| Compound | Space group | Case | Functional | Result |
|---|---|---|---|---|
| In2Mg4Ba | Cmmm, #65 | - | ML-r2SCAN meta-GGA | width of the energy range where the principal components of Re ε differ in sign 0.00 eV |
| MnZn3Te4 | P-43m, #215 | at 300 K | ML-r2SCAN meta-GGA | frequency at which the normalised accumulated lattice thermal conductivity reaches 90% 67 cm^-1 |
| (110) ordered In0.5Al0.5N surface | I-42d, #122 | - | ML-r2SCAN meta-GGA | filled surface-state position with respect to the VB maximum 0.21 eV |
| ScYAs | P4/nmm, #129 | - | ML-r2SCAN meta-GGA | unscreened Drude plasma frequency ħω_p 2.8 eV |
| CoNiFe4O8 | F-43m | - | ML-r2SCAN+U and HSE06 | ionic dielectric constant 9 |
| GaAl2Nb8Zr | P-3, #147 | - | ML-r2SCAN meta-GGA | AU 0.9 |
| Sn2WTi | I4/mmm, #139 | - | ML-r2SCAN meta-GGA | C_abs/V of a small sphere in water (400–700 nm) 11 μm²/μm³ |
| Re5Nd12N15 | P-62m, #189 | - | ML-r2SCAN meta-GGA | density of states at the Fermi energy including spin-orbit interaction 0.27 per eV per atom |
| CrLaOS2 | C2/m, #12 | at 300 K | ML-r2SCAN meta-GGA | median τph (heat carriers) 12 ps |
| TcCs2I2Br4 | I4/mmm, #139 | - | ML-r2SCAN+rVV10 | c-axis hole effective mass 1.6 m_e |
| Re2Al8Zr10Hf5N28 | Fmm2, #42 | - | ML-r2SCAN meta-GGA | cohesive energy per atom 6.6 eV atom⁻¹ |
| In4FeY5 | P4/mmm, #123 | - | ML-r2SCAN meta-GGA | DOS at the Fermi level 0.53 per eV per atom |
| Rh9MoNb2 | P4/mmm, #123 | - | ML-r2SCAN meta-GGA | interband part of Im ε(ω) at a photon energy of 2 eV 51 |
| AlInBa3Si2 | Imm2, #44 | - | ML-r2SCAN meta-GGA | interband part of Im ε(ω) at a photon energy of 1.5 eV 12 |
| Ti6NiO2 | P-62m | - | ML-r2SCAN meta-GGA | R at the reflectance dip 51 % |
| Zr2As2Te | P21/m | - | ML-r2SCAN+rVV10 | min. plasma freq. 1.6 eV |
| nickel(II) tellurite | P-1, #2 | - | ML-r2SCAN+U | volume per atom 13 Å^3/atom |
| Ni3Nb2SO4F10 | Fdd2, #43 | - | ML-r2SCAN+rVV10 | tensile modulus 62 GPa |
| CrAuCuO5 | Cmme, #67 | - | ML-HSE06 hybrid DFT | index of refraction (n) 2.4 |
| ordered Hf0.125Ti0.875O2 | Immm, #71 | - | ML-r2SCANh | net spin moment 0.00 μB per atom |
| (201) Sr2Ba2S3O10 surface | C2/m, #12 | - | ML-r2SCAN meta-GGA | azimuthally averaged tensile surface stress 0.4 N/m |
| Sc2AlAmO6 | R3 | - | ML-HSE06 hybrid DFT | electronic part of the polarisability (αel) 14 Å³ per formula unit |
| La2Pt4CuP3 | P-4m2 | - | ML-r2SCAN meta-GGA | volume per atom 18 Å^3/atom |
| C4H8AgNO4S2 | P21/c | - | ML-r2SCAN+rVV10 | minimum lattice thermal conductivity 0.77 W m⁻¹ K⁻¹ |